ML estimates (not simulated directly)

amorphous In36Sn31Al17Sr16 oxide by ML-r2SCAN+rVV10 (remark: a learned potential made the glass) → ρ 5.84 g/cm³
amorphous Al0.74Sc0.19Zr0.07O0.12N0.95 by ML-r2SCAN+rVV10 (remark: a learned potential made the glass) → ρ 3.43 g/cm³
amorphous Sn52Cr26In22 oxide by ML-r2SCAN+rVV10 (remark: a learned potential made the glass) → ρ 6.13 g/cm³
amorphous Te68Se32 (at.%) by ML-r2SCAN+rVV10 (remark: a learned potential made the glass) → ρ 5.41 g/cm³
amorphous ZnO–ZrO2 (83 mol% ZnO, 17 mol% ZrO2) by ML-r2SCAN+rVV10 (remark: a learned potential made the glass) → ρ 5.53 g/cm³
amorphous Fe83Al11Zr6 (at.%) by ML-DFT (r2SCAN) (remark: a learned potential made the glass) → ρ 7.08 g/cm³
amorphous Al2O3–SnO2–Nb2O5–GeO2 (40.9 mol% Al2O3, 45.3 mol% SnO2, 5.1 mol% Nb2O5, 8.8 mol% GeO2) by ML-r2SCAN+rVV10 (remark: a learned potential made the glass) → ρ 4.71 g/cm³
amorphous Fe65Nb14B21 (at.%) by ML-DFT (r2SCAN) (remark: a learned potential made the glass) → ρ 7.55 g/cm³
amorphous Sn35Ge23W21Ga21 oxide by ML-r2SCAN+rVV10 (remark: a learned potential made the glass) → ρ 5.61 g/cm³
amorphous Zr55Cu25Ni20 by ML-DFT (r2SCAN) (remark: a learned potential made the glass) → ρ 7.34 g/cm³
amorphous Al2O3–SiO2–SnO2 (44.9 mol% Al2O3, 29 mol% SiO2, 26.1 mol% SnO2) by ML-r2SCAN+rVV10 (remark: a learned potential made the glass) → ρ 3.77 g/cm³
amorphous Ni79Zr14B7 (at.%) by ML-DFT (r2SCAN) (remark: a learned potential made the glass) → ρ 8.49 g/cm³
amorphous In11Ge49Se40 (at.%) by ML-r2SCAN+rVV10 (remark: a learned potential made the glass) → ρ 5.15 g/cm³
amorphous Cu51Si32N17 (at.%) by ML-DFT (r2SCAN) (remark: a learned potential made the glass) → ρ 5.62 g/cm³
amorphous Hf75Al13La12 oxide by ML-r2SCAN+rVV10 (remark: a learned potential made the glass) → ρ 8.43 g/cm³
amorphous WO3–ZrO2–Ta2O5–Al2O3 (58.8 mol% WO3, 28.2 mol% ZrO2, 8.5 mol% Ta2O5, 4.5 mol% Al2O3) by ML-r2SCAN+rVV10 (remark: a learned potential made the glass) → ρ 5.60 g/cm³
amorphous Bi2O3-B2O3 (molar ratio 82:18) by ML-r2SCAN+rVV10 (remark: a learned potential made the glass) → ρ 7.88 g/cm³
amorphous Ge46As31Te23 by ML-r2SCAN+rVV10 (remark: a learned potential made the glass) → ρ 5.28 g/cm³
amorphous HfO2–GeO2–SrO (40 mol% HfO2, 38 mol% GeO2, 22 mol% SrO) by ML-r2SCAN+rVV10 (remark: a learned potential made the glass) → ρ 6.26 g/cm³
amorphous HfO2–Nb2O5–ZrO2 (56.1 mol% HfO2, 22 mol% Nb2O5, 22 mol% ZrO2) by ML-r2SCAN+rVV10 (remark: a learned potential made the glass) → ρ 6.81 g/cm³
amorphous Al2O3–SiO2–HfO2 (72.4 mol% Al2O3, 17.2 mol% SiO2, 10.3 mol% HfO2) by ML-r2SCAN+rVV10 (remark: a learned potential made the glass) → ρ 3.59 g/cm³
amorphous In2O3-La2O3-Ga2O3 (molar ratio 64:20:16) by ML-r2SCAN+rVV10 (remark: a learned potential made the glass) → ρ 6.49 g/cm³
amorphous HfO2–ZrO2–Ta2O5 (47.1 mol% HfO2, 35.3 mol% ZrO2, 17.6 mol% Ta2O5) by ML-r2SCAN+rVV10 (remark: a learned potential made the glass) → ρ 7.85 g/cm³
amorphous Ge49Ta43Zn8 oxide by ML-r2SCAN+rVV10 (remark: a learned potential made the glass) → ρ 5.73 g/cm³